ML-r2SCAN gives a ScMgIn2(112) slab (Cmcm) a surface energy per unit area of 0.8 J m-2. ML-r2SCAN and r2SCAN+rVV10 gives RbAsS6 (P2_1/m) a static k value of 7. ML-r2SCAN gives a ZrMo2(100) slab (Fd-3m) a surface energy per unit area of 2.9 J m-2. ML-r2SCAN+rVV10 gives melt-quenched amorphous Ga-P-O (cation ratio Ga:P = 67:33) (remark: a learned potential made the glass) a ΔE_form of -2.2 eV/atom. ML-r2SCAN predicts that In3GaP4 (P-43m) has a mean linear CTE at room temperature of 5 ppm/K. ML-r2SCAN predicts that a (111) slab of Sc24Ge5O46(CO2) (P2/m) has a surface energy per unit area of 1.1 J m-2. ML-HSE06 predicts that C11H16ClNO3 (P-1) has a high-frequency dielectric constant ε_∞ of 2.6. ML-r2SCAN+rVV10 with HSE06 band edges predicts that CuPd(110) on YOF(0001) (rhombohedral oxyfluoride structure) has an n-type Schottky barrier height of 3.5 eV. ML-HSE06 gives RbSbBr4 (Cmc21) an estimated bandgap energy of 2.6 eV. ML-HSE06 with spin–orbit coupling gives the junction between AlxGa1−xAs (x = 0.8125) and GaAs1−xPx (x = 0.375) grown on GaAs0.875P0.125(001) (remark: this method failed a lab check) a barrier height for electrons going from Al0.8125Ga0.1875As to GaAs0.625P0.375 of 0.1 eV. ML-r2SCAN gives the (001) surface of BaNa8Mg3MnSn3Se16 (I-4) a surface energy per unit area of 0.4 J m-2. ML-r2SCAN gives the (40-1) surface of TaNbO2N2 (C2/m) a VBM depth below vacuum of 6.5 eV.